Estimates for ideal, clean interfaces

[surrogate r²SCAN+rVV10] Ti₃AlC(100) (Pm-3m)/Cr₂AlC(0001) (P6₃/mmc) interface: interface separation energy = 4.81 J m⁻²